Compound, Method, Remark, Result
a-P₂O₅ on top of InGaP₂, ML-r2SCAN with hybrid band edges, a learned potential made the glass; this method failed a lab check, conduction band offset (P₂O₅ minus InGaP₂) 4.12 eV
tetragonal NaAlH₄, ML-r2SCAN+rVV10, without LO-TO splitting, highest optical phonon frequency at Γ 1838 cm-1